{"compound": "Ga4O12Sb2Sr", "space_group": "I4/m", "method": "ML-r²SCAN", "largest phonon DOS gap [cm⁻¹]": 9}
{"compound": "Ba2CrNbO6", "space_group": "P21/c", "method": "ML-r²SCAN+U", "largest phonon DOS gap [cm⁻¹]": 88}
{"compound": "BPt", "space_group": "Cmcm", "method": "ML-r²SCAN", "largest phonon DOS gap [cm⁻¹]": 170}
{"compound": "AuCa24Hf3O32", "space_group": "P4/mmm", "method": "ML-r²SCAN+U", "largest phonon DOS gap [cm⁻¹]": 8}
{"compound": "Cu7GeHf3InS13", "space_group": "C2", "method": "ML-r²SCAN", "largest phonon DOS gap [cm⁻¹]": 45}
{"compound": "Ca4RhNbO8", "space_group": "Cmmm", "method": "ML-r²SCAN", "largest phonon DOS gap [cm⁻¹]": 25}
{"compound": "NaS4W", "space_group": "P2", "method": "ML-r²SCAN+rVV10", "largest phonon DOS gap [cm⁻¹]": 100}
{"compound": "K2MoO2S2", "space_group": "C2/c", "method": "ML-r²SCAN+rVV10", "largest phonon DOS gap [cm⁻¹]": 374}
{"compound": "CdCsTe3Y", "space_group": "Cmcm", "method": "ML-r²SCAN+rVV10", "largest phonon DOS gap [cm⁻¹]": 1}
{"compound": "Na2O7Te2", "space_group": "Cm", "method": "ML-r²SCAN", "largest phonon DOS gap [cm⁻¹]": 56}
{"compound": "O3RbTa", "space_group": "Pnma", "method": "ML-r²SCAN", "largest phonon DOS gap [cm⁻¹]": 63}
{"compound": "Al5F3O7Sr", "space_group": "Cmc21", "method": "ML-r²SCAN", "largest phonon DOS gap [cm⁻¹]": 21}